Machine-learning estimates, not calculations

Task: estimate the ML-estimated r²SCAN+rVV10 result for the cubic ZrMo2(100)/orthorhombic GeSe(100) interface (remark: this method failed a lab check: work of separation).
Answer: work per unit area to separate the interface into two free surfaces 3.1 J m-2

Task: estimate the ML-estimated r²SCAN+rVV10 result for the trigonal Sb2Te(0001)/cubic Fe4N(100) interface.
Answer: work per unit area to separate the interface into two free surfaces 2 J m-2

Task: estimate the ML-estimated r²SCAN+rVV10 result for the hexagonal Hf(10-10)/cubic HoTl(100) interface.
Answer: work per unit area to separate the interface into two free surfaces 2.9 J m-2

Task: estimate the ML-estimated r²SCAN+rVV10 result for the orthorhombic ZrGe2(021)/fcc Pd(111) interface.
Answer: work per unit area to separate the interface into two free surfaces 3.3 J m-2

Q: What does ML-estimated r²SCAN+rVV10 give for the cubic RhSi(100)/cubic Li2Te(110) interface (remark: this method failed a lab check: work of separation)?
A: The work per unit area to separate the interface into two free surfaces is 0.8 J m-2.

Q: What does ML-estimated r²SCAN+rVV10 give for the tetragonal TaO2(100)/cubic ScAl3(111) interface?
A: The work per unit area to separate the interface into two free surfaces is 1.7 J m-2.

Task: estimate the ML-estimated r²SCAN+rVV10 result for the cubic LaCd(100)/cubic SrHg(100) interface.
Answer: work per unit area to separate the interface into two free surfaces 2.1 J m-2

Task: estimate the ML-estimated r²SCAN+rVV10 result for I4/mmm WSi2(110) on P-3m1 Ta2C(0001).
Answer: work per unit area to separate the interface into two free surfaces 5.1 J m-2

Q: What does ML-estimated r²SCAN+rVV10 give for P4/mmm NbRu(111) on F-43m GaAs(110) (remark: this method failed a lab check: work of separation)?
A: The work per unit area to separate the interface into two free surfaces is 2.8 J m-2.

Task: estimate the ML-estimated r²SCAN+rVV10 result for Cmcm LaRh(001) on I4/mcm Ta2B(101).
Answer: work per unit area to separate the interface into two free surfaces 3.5 J m-2

Q: What does ML-estimated r²SCAN+rVV10 give for Pm-3m SrHg(110) on C2/m Ni3Sn4(20-1)?
A: The work per unit area to separate the interface into two free surfaces is 1.7 J m-2.

Q: What does ML-estimated r²SCAN+rVV10 give for the cubic Fe(100)/hexagonal Zr5Al3C(10-10) interface?
A: The work per unit area to separate the interface into two free surfaces is 4.1 J m-2.

Task: estimate the ML-estimated r²SCAN+rVV10 result for the rock-salt NaI(110)/cubic InAs(110) interface.
Answer: work per unit area to separate the interface into two free surfaces 0.6 J m-2

Q: What does ML-estimated r²SCAN+rVV10 give for the rhombohedral Sb(0001)/β-ThCl4(100) interface (remark: this method failed a lab check: work of separation)?
A: The work per unit area to separate the interface into two free surfaces is 0.2 J m-2.

Q: What does ML-estimated r²SCAN+rVV10 give for the cubic LaNi2(111)/rhombohedral Bi(0001) interface?
A: The work per unit area to separate the interface into two free surfaces is 1.5 J m-2.

Task: estimate the ML-estimated r²SCAN+rVV10 result for R-3c Ni3C(10-14) on Fm-3m Ir(111).
Answer: work per unit area to separate the interface into two free surfaces 4.4 J m-2

Task: estimate the ML-estimated r²SCAN+rVV10 result for Pt(001) on LiYF4(112) (scheelite structure) (remark: this method failed a lab check: a work of adhesion's change between two substrates).
Answer: reversible work per unit area to separate the interface into two free surfaces 0.5 J m-2

Q: What does ML-estimated r²SCAN+rVV10 give for the tetragonal Ta2B(001)/cubic SrZrO3(100) interface (remark: this method failed a lab check: work of separation)?
A: The work per unit area to separate the interface into two free surfaces is 2.7 J m-2.

Task: estimate the ML-estimated r²SCAN+rVV10 result for the rhombohedral Ni3Se2(10-11)/tetragonal BaTiO3(100) interface (remark: this method failed a lab check: work of separation).
Answer: work per unit area to separate the interface into two free surfaces 0.6 J m-2

Q: What does ML-estimated r²SCAN+rVV10 give for the c-BN(100)/tetragonal Ca2ZnN2(001) interface?
A: The work per unit area to separate the interface into two free surfaces is 5 J m-2.

Q: What does ML-estimated r²SCAN+rVV10 give for Fm-3m Rh(111) on Cmcm ZrTe5(010)?
A: The work per unit area to separate the interface into two free surfaces is 1.4 J m-2.

Task: estimate the ML-estimated r²SCAN+rVV10 result for the rhombohedral Ti5Al2C3(0001)/cubic Rb2Te(111) interface (remark: this method failed a lab check: work of separation).
Answer: work per unit area to separate the interface into two free surfaces 0.8 J m-2

Q: What does ML-estimated r²SCAN+rVV10 give for the orthorhombic BaCeO3(001)/orthorhombic BaPbO3(100) interface?
A: The work per unit area to separate the interface into two free surfaces is 2.7 J m-2.

Task: estimate the ML-estimated r²SCAN+rVV10 result for the rhombohedral HgIn(10-14)/orthorhombic Ba3P4(010) interface (remark: this method failed a lab check: work of separation).
Answer: work per unit area to separate the interface into two free surfaces 1 J m-2